Machine-learning estimates, not calculations

ML-r²SCAN+rVV10 predicts that 6H SiC (0001)B with a hexagonal Dy (0001) overlayer (remark: this method failed a lab check: work of separation) has a work per unit area to separate the interface into two free surfaces of 4.67 J m-2.
ML-r²SCAN+rVV10 predicts that Fm-3m CsF(100) on Fddd SrN6(001) has a work per unit area to separate the interface into two free surfaces of 0.27 J m-2.
ML-r²SCAN+rVV10 predicts that hexagonal InN (10-10) with an orthorhombic Ir3Si4 (100) overlayer (remark: this method failed a lab check: work of separation) has a work per unit area to separate the interface into two free surfaces of 3.46 J m-2.
ML-r²SCAN+rVV10 gives orthorhombic GeS (100) with a cubic GaSb (111)A overlayer a work per unit area to separate the interface into two free surfaces of 0.43 J m-2.
ML-r²SCAN+rVV10 gives rhombohedral KLaTe2 (01-12) with a tetragonal CuAl2 (110) overlayer (remark: this method failed a lab check: work of separation) a work per unit area to separate the interface into two free surfaces of 0.82 J m-2.
ML-r²SCAN+rVV10 predicts that Fm-3m Au(100) on Pnma CaH2(001) (remark: this method failed a lab check: work of separation) has a work per unit area to separate the interface into two free surfaces of 1.24 J m-2.
ML-r²SCAN+rVV10 gives monoclinic Ta2O5 (100) with a tetragonal Pt3Ge (101) overlayer (remark: this method failed a lab check: work of separation) a work per unit area to separate the interface into two free surfaces of 1.02 J m-2.
ML-r²SCAN+rVV10 predicts that cubic Cu3NbS4 (110) with a fcc Cu (100) overlayer (remark: this method failed a lab check: work of separation) has a work per unit area to separate the interface into two free surfaces of 1.27 J m-2.
ML-r²SCAN+rVV10 predicts that Pm-3m RbAu(110) on Fd-3m Ge(100) has a work per unit area to separate the interface into two free surfaces of 1.27 J m-2.
ML-r²SCAN+rVV10 predicts that cubic CdTe (100) with a tetragonal NbP (001) overlayer (remark: this method failed a lab check: work of separation) has a work per unit area to separate the interface into two free surfaces of 2.37 J m-2.
ML-r²SCAN+rVV10 gives tetragonal AgInSe2 (101) with a cubic TiRu (110) overlayer (remark: this method failed a lab check: work of separation) a work per unit area to separate the interface into two free surfaces of 2.39 J m-2.
ML-r²SCAN+rVV10 gives cubic Ta3Al2C (110) with a cubic NiAl (110) overlayer a work per unit area to separate the interface into two free surfaces of 3.55 J m-2.
ML-r²SCAN+rVV10 gives TiSi2 (001) (Cmcm) with a hexagonal Ti3Se4 (11-20) overlayer a work per unit area to separate the interface into two free surfaces of 0.94 J m-2.
ML-r²SCAN+rVV10 predicts that Tl(0001) on Li-ended LiAlO2(101) (γ-LiAlO2 structure) (remark: this method failed a lab check: a work of adhesion's change between two substrates) has a reversible work per unit area to separate the interface into two free surfaces of 0.37 J m-2.
ML-r²SCAN+rVV10 gives hexagonal Nb3Se4 (10-10) with a tetragonal Hf3Ge2 (100) overlayer a work per unit area to separate the interface into two free surfaces of 1.93 J m-2.
ML-r²SCAN+rVV10 predicts that hexagonal Nb3Se4 (10-10) with a fcc Ni (100) overlayer has a work per unit area to separate the interface into two free surfaces of 2.13 J m-2.
ML-r²SCAN+rVV10 gives P-3m1 Ta2C(0001) on Fd-3m YNi2(100) a work per unit area to separate the interface into two free surfaces of 4.12 J m-2.
ML-r²SCAN+rVV10 predicts that tetragonal KAlF4 (001) with a sillenite Bi12GeO20 (100) overlayer has a work per unit area to separate the interface into two free surfaces of 0.33 J m-2.
ML-r²SCAN+rVV10 gives rhombohedral YI3 (0001) with a cubic Ba3SnO (100) overlayer (remark: this method failed a lab check: work of separation) a work per unit area to separate the interface into two free surfaces of 0.61 J m-2.
ML-r²SCAN+rVV10 gives rhombohedral ZnSnO3 (11-20) with a tetragonal Ti2N (110) overlayer (remark: this method failed a lab check: work of separation) a work per unit area to separate the interface into two free surfaces of 4.34 J m-2.
ML-r²SCAN+rVV10 predicts that tetragonal TaO2 (100) with an α-Pa (101) overlayer has a work per unit area to separate the interface into two free surfaces of 3.2 J m-2.
ML-r²SCAN+rVV10 gives rhombohedral KYS2 (10-11) with an orthorhombic Ir2Si (001) overlayer (remark: this method failed a lab check: work of separation) a work per unit area to separate the interface into two free surfaces of 1 J m-2.
ML-r²SCAN+rVV10 predicts that Pm-3m RuAl(110) on Fm-3m MgO(100) (remark: this method failed a lab check: work of separation) has a work per unit area to separate the interface into two free surfaces of 1.11 J m-2.
ML-r²SCAN+rVV10 gives Pnma Ni2Ge(100) on P4/nmm WO3(001) (remark: this method failed a lab check: work of separation) a work per unit area to separate the interface into two free surfaces of 0.85 J m-2.